Estimates for ideal, clean interfaces

According to ML-predicted r2SCAN+rVV10, Cu (001) on a Ta₂O₅ (110) (B-type pentoxide structure) substrate (remark: this method failed a lab check: a work of adhesion's change between two substrates) has a work of interfacial separation per unit area of 1.09 J/m2.

According to ML-predicted r2SCAN+rVV10, Pm-3m TbZn(111) on Im-3m Li(100) has an interface separation energy of 1.49 J/m2.

At the ML-predicted r2SCAN+rVV10 level, cubic LaRu₂ (100) deposited on tetragonal ZnGa₂S₄ (100) (remark: this method failed a lab check: work of separation) shows an interface separation energy of 2.28 J/m2.

According to ML-predicted r2SCAN+rVV10, hexagonal Sr (101̄0) deposited on tetragonal TiAl₃ (001) has an interface separation energy of 1.69 J/m2.